Neural-network predictions for possibly hypothetical materials (not first-principles results):

Calculations on Zr8La3ON4 [#166] with ML-r²SCAN yield a longitudinal sound speed of 5.47 km/s.